Estimates, from a fitted model

ML-estimated formation enthalpy per atom [eV atom⁻¹]:
CaH₂O₅Se [C2/c] -1.63
Br₃Sc -1.99
Pr6Fe23 -0.01
Cs₃NO₃W -1.78
Na2FeSnSe4 -0.77
Ta₃.₇Sb₀.₃ -0.09
Cl₉I₂SrYb₃ -2.38
As₃Cl₁₉Sr₂ -1.18
AuCo₂Ge -0.03
Ag₃Rh 0.12
F₇HgTa -2.73
Bi₂O₇Si₂ -2.27
La₂C₂.₈₃₁N₀.₁ -0.39
Br₃Ca₃P -2.07
IrZn -0.23
Ti3GeO8 -2.93